According to ML-r2SCAN meta-GGA, AgC3Te4N [Pbca] has a hole mass of 0.63 m_e.
According to ML-r2SCAN meta-GGA, NaSiBO4 [P31c] has a hole mass of 3.5 m_e.
At the ML-r2SCAN meta-GGA level, RuTaLi5NaO8 [Pc] shows a hole mass of 12.7 m_e.
According to ML-r2SCAN+rVV10, Hg5TlBr11 [C2/m] has a hole mass of 2.48 m_e.
According to ML-r2SCAN meta-GGA, BaSbNbO6 [P-31c] has a hole mass of 3.07 m_e.
According to ML-r2SCAN+U, MgTlGeF5 [P21] has a hole mass of 3.8 m_e.
At the ML-r2SCAN+rVV10 level, Al10H16N6S [P-1] shows a hole mass of 5.7 m_e.
At the ML-r2SCAN meta-GGA level, UMo2Se2O9 [C2/c] shows a hole mass of 7.0 m_e.
According to ML-r2SCAN meta-GGA, NiC4N6 [Pnnm] has a hole mass of 2.83 m_e.
According to ML-r2SCAN+rVV10, Ga5As4P [R3m] has a hole mass of 0.39 m_e.
At the ML-r2SCAN meta-GGA level, Ti2Si3Ge3S8O8 [Pm] shows a hole mass of 1.92 m_e.
According to ML-r2SCAN+rVV10, Al2MnCaTe5 [P-42m] has a hole mass of 1.45 m_e.